Learned estimates of DFT results for real and hypothetical materials (not simulated directly).

CaInVF6 [P312] was studied in ML-r2SCAN+U and HSE06, where its ε_inf equals 2.40. Within ML-r²SCAN, the (113) surface of MnLaHf2N4 [P4/nmm] is found to have a workfunction of 2.66 eV. Within ML-r2SCAN+rVV10, Ag3NbF8 [C2/c] is found to have an enthalpy of formation of -2.30 eV/atom. Sulfur on the bismuth site (SBi) in Mn5Al3Si3Bi3S12 [Cm] was studied in ML-HSE (remark: further charges may be stable), where its charge-state transition level (+/0) referenced to the VBM equals 0.62 eV. The (001) surface of CsNi4Ge3 [P4/mmm] was studied in ML-r2SCAN+rVV10, where its surface energy σ equals 0.42 J/m^2. Within ML-r2SCAN+rVV10, a Co(0001) contact to 1L-PtS2 is found to have an unrelaxed work of separation W_sep of 1.61 J/m^2. Within ML-r²SCAN, amorphous SiO2/HfO2 with a mixed-oxide dipole layer (75% Ho, 25% Sc) (remark: a learned potential made the glass; this method failed a lab check; the HfO2 is largely crystalline) is found to have a ΔVT of -0.303 V. Within ML-r2SCAN+rVV10, NbFeAs [F-43m] is found to have an average linear thermal expansion coefficient at room temperature of 6.2 ppm/°C. Na2ZnAlSn4 [P2_1] was studied in ML-r²SCAN, where its predicted E_gap equals 0.21 eV. Within ML-r²SCAN, CuAu2O4 [I4_1/a] is found to have an ε(0) of 10.1. the Im-3m Fe(110)/Fd-3m ZnCr2O4(100) interface was studied in ML-r2SCAN+rVV10 with HSE06 band edges (remark: this method failed a lab check), where its Schottky barrier to the conduction band equals 2.12 eV. Fm-3m TiN(100) on C2/c SrAl4O7(001) was studied in ML-r2SCAN+rVV10 with HSE06 band edges (remark: this method failed a lab check), where its Schottky barrier to the conduction band equals 1.34 eV.